These notes report only estimates from a machine-learned model of what the named methods would give, not calculations or measurements. Some random noise has been added.

Within the ML-predicted r2SCAN approximation, the dopant segregation energy (positive if the dopant prefers the semiconductor interior to every interface site) for a substitutional Be atom where Tl meets Ge(110) (remark: an idealized interface) takes the value about -0.6 eV.
If ML-predicted HSE06 is used for a vacancy with four P on neighbouring lattice sites in silicon with Fe at an interstitial site attached, the resulting interstitial detachment energy (cost of moving the added interstitial far from the cluster, all species neutral) is about 2.6 eV.
According to ML-predicted HSE06, the neutral-state binding energy for Sr at a site normally held by Te immediately neighbouring a single B adatom in monolayer MoTe2 equals -0.11 eV.
Checked the ML-predicted HSE06 binding energy (cost of moving the two defects far apart, all species neutral) for substitutional Cl on the C site next to a single O atom replacing C in 4H-SiC and got 1.68 eV.
Entry for an interstitial Sc atom at the buried interface of Ni3Si (Cu3Au type)-covered Ge(001) (remark: an idealized interface): ML-predicted r2SCAN segregation energy (dopant energy at the best interface site minus that inside the semiconductor) = -3.2 eV.
Estimated interstitial-to-cluster binding energy for an interstitial Zr atom trapped by the Sb4V complex in silicon (remark: all defects neutral) (ML-predicted HSE06): 1.55 eV.
Within the ML-predicted HSE06 approximation, the neutral-pair binding energy (positive when the pair is more stable than its separate neutral parts) for the 1NN complex of Cu at an interstitial site with Sb on the Si sublattice in SiGe takes the value 0.1 eV.
For one Ru atom in an interstitial position in the first coordination shell of Ag occupying one Si site in SiGe, ML-predicted HSE06 gives the neutral binding energy (referenced to the two isolated neutral defects, positive if pairing is favoured) as 1.6 eV.
The ML-predicted r2SCAN+rVV10 interfacial work of separation (both surfaces relaxed, impurity retained by the one that binds it more strongly) for the K(110)/molybdenum disilicide-type WSi2(001) boundary decorated with an amount of N equivalent to 2.50 ML (remark: this method has passed no lab check, and failed one on pairs that react) is 1.42 J/m².
If ML-predicted HSE06 is used for Mg at a site normally held by Zr directly beside B at an interstitial site in monoclinic ZrO2 (remark: all defects neutral), the resulting pair binding energy is 6.3 eV.
The binding energy (energy released when two neutral defects form a neutral pair) obtained with ML-predicted HSE06 for the Mg-on-Si substitution immediately neighbouring Fe occupying one Si site in Si (Fd-3m) is 1.3 eV.
In the ML-predicted r2SCAN description of the Au_i defect where Cd meets Si(111) (remark: an idealized interface), the segregation energy (final minus initial energy as the dopant leaves the semiconductor interior for the best interface site) is -3.1 eV.
ML-predicted r2SCAN | an interface holding 2.0 atoms/nm² of B between Ca(111) and N-ended ε-Fe2N-type Ta2N(11-21) (remark: not checked against measurements) | relaxed adhesion energy (work per area to split the interface, minimized over which surface keeps the impurity) | 2.2 J/m²
Note on Co(0001)/CrB-type VB(111) with a sheet density of 5.7e14 N atoms per cm² between film and substrate (remark: not checked against measurements): relaxed film-substrate work of separation with ML-predicted r2SCAN is about 3.89 J/m².
